| compound | space group | system | theory | remark | result |
|---|---|---|---|---|---|
| MgZn7O8 | Cm | neutral Mg vacancy, Mg-rich | ML-r²SCAN | - | E_f 8.68 eV |
| amorphous Ta0.9B0.1O2.4 on monolayer WSe2 | - | - | ML-r2SCAN with hybrid band edges | a learned potential made the glass; this method failed a lab check | conduction band discontinuity (insulator relative to the semiconductor) 0.23 eV |